{"formula": "PbHf(TaO4)2", "sg": "C2", "xc": "ML-r2SCAN shifted to the HSE06 gap", "optical absorption edge at 10 μm⁻¹ (direct transitions only) [eV]": 5.3}
{"formula": "orthorhombic BaI₂(100) contacted by fcc Cu(111)", "xc": "ML-r2SCAN+rVV10 with HSE06 band edges", "remark": "this method failed a lab check", "barrier height ΦBp [eV]": 2.5}
{"formula": "CaRh₂TiO₆", "sg": "R3", "case": "at T = 300 K", "xc": "ML-r2SCAN", "Cv-weighted anharmonic phonon linewidth as % of frequency": 1.4}
{"formula": "MgCdSi₂As₄", "sg": "I4̄", "xc": "ML-r2SCAN shifted to the HSE06 gap", "optical absorption edge at 1 μm⁻¹ (direct transitions only) [eV]": 2.1}
{"formula": "InCo3B2", "sg": "P6/mmm", "xc": "ML-r2SCAN", "interband imaginary permittivity ε″ at 1.5 eV": 24}
{"formula": "CsPdI₂Br", "sg": "I4/mmm", "xc": "ML-r2SCAN + SOC", "conduction-electron spin splitting [meV]": 0}
{"formula": "K4NpSb4S15", "sg": "C2/m", "xc": "ML-r2SCAN+rVV10 and r2SCAN", "strongest IR peak position [cm-1]": 234}
{"formula": "KBaVPd₃S₇", "sg": "C2/c", "xc": "ML-r2SCAN+rVV10", "hole eff. mass (c direction) [m0]": 1.7}